Please note that all values here are machine-learned estimates of the indicated method's results, not actual calculations or measurements. Some random noise has been added.

Result for the vacancy-centred BeMg3V cluster in Si, ML-predicted HSE06 level, vacancy-dopant cluster binding energy (amount by which the neutral cluster lies below all its isolated neutral parts): 5.48 eV.
The ML-predicted HSE06 data give the pairing energy (isolated neutral defects minus neutral pair, positive if bound) for the Pd interstitial as a nearest neighbour of the W interstitial in silicon as 0.90 eV.
ML-predicted HSE06 puts the defect-pair binding energy (all species neutral, positive for attraction) for the Br-on-Si substitution next to interstitial vanadium in Si (Fd-3m) at about 1.5 eV.
The table lists the ML-predicted HSE06 pair binding strength (energy by which the neutral pair lies below its separate neutral constituents) for an interstitial Na atom and Sc occupying one Si site on neighbouring sites in SiGe as 1.46 eV.
The interstitial-to-cluster binding energy for silicon containing interstitial N attached to the vacancy-dopant cluster S4V (remark: all defects neutral), according to ML-predicted HSE06, is about -1.7 eV.
The ML-predicted HSE06 data give the pair stabilization energy (energy saved by combining two neutral defects into a neutral complex) for the Ru interstitial with a single H interstitial as its nearest neighbour in SiGe as 1.3 eV.
The neutral-state binding energy for the nearest-neighbour configuration of W at a site normally held by Si and Bi substituting for Si in SiGe, ordered as zinc blende (the real alloy is random), according to ML-predicted HSE06, is 1.0 eV.
Evaluating the defect-defect binding energy for Ru substituting for Si as a nearest neighbour of the S interstitial in Si (Fd-3m) (remark: all defects neutral) with ML-predicted HSE06 gives about 1.1 eV.
Method: ML-predicted HSE06; property: association energy (energy released on pairing, with all species neutral); structure: a pair of adjacent defects in SiGe (F-43m) comprising Sc substituting for Ge and Nb at a site normally held by Ge; value: 1.06 eV.
Within the ML-predicted HSE06 approximation, the trap binding energy (last interstitial only, all species neutral, positive if trapped) for the defect in germanium made by adding an interstitial Zn atom to a dopant-vacancy complex of composition Se3V takes the value 2.6 eV.
The ML-predicted HSE06 interstitial trapping energy (energy before capture minus energy after, neutral charge states throughout) for the defect in Ge made by adding interstitial Co to a vacant site bordered by three As in substitutional positions is about 2.9 eV.
The ML-predicted HSE06 functional places the binding energy of the added interstitial for the complex formed when an extra W atom between lattice sites joins a cluster of three Te substituted next to a vacancy in Ge (remark: all defects neutral) at about 1.6 eV.
For the 1NN complex of one Ba atom in place of a host Si atom with Sb on a host lattice site in Si (Fd-3m) (remark: all defects neutral), the binding energy expected from ML-predicted HSE06 is about 1.5 eV.
For the complex formed when an interstitial Mn atom joins the vacancy-centred Be3V cluster in Ge, the sequential binding energy (energy with which the preformed neutral cluster holds one further neutral interstitial) at the ML-predicted HSE06 level of theory is 2.1 eV.
